To the reader: each result here is what a machine-learned model estimates the named functional would give, not a calculation or measurement. Some random noise has been added.

In the case of a complex of an extra Ni atom between lattice sites and Cd substituting for Ge at nearest-neighbour separation in Ge (Fd-3m), the neutral complex binding energy from ML-predicted HSE06 is about 1.6 eV.
For the binding energy for an interstitial Ag atom immediately neighbouring an interstitial Nb atom in silicon (remark: all defects neutral), the ML-predicted HSE06 value is about 0.8 eV.
Based on ML-predicted HSE06, the sequential binding energy (energy with which the preformed neutral cluster holds one further neutral interstitial) for Mo at an interstitial site held at the In4V complex in Ge is estimated at about 1.9 eV.
For H at an interstitial site held at a single Ga3V defect in Ge (Fd-3m), the sequential binding energy (energy with which the preformed neutral cluster holds one further neutral interstitial) expected from ML-predicted HSE06 is about 2.13 eV.
System: the O interstitial trapped by a vacancy with one P on neighbouring lattice sites in Si (remark: all defects neutral); functional: ML-predicted HSE06; interstitial trapping energy: about 2.6 eV.
With exchange and correlation described by ML-predicted HSE06, the pairwise binding energy for a defect pair in silicon with Mn on a host lattice site next to one Cu atom in an interstitial position (remark: all defects neutral) is about 2.0 eV.
Within ML-predicted HSE06, the binding energy (separated minus paired, all defects neutral) for Be occupying one Ge site adjacent to substitutional Bi in germanium comes to about 1.65 eV.
If you need the pair binding energy (energy of the isolated neutral defects minus that of the neutral pair) for Ca occupying one Si site directly beside Cr at a site normally held by Si in SiGe, ordered as zinc blende (the real alloy is random), ML-predicted HSE06 gives 1.05 eV.
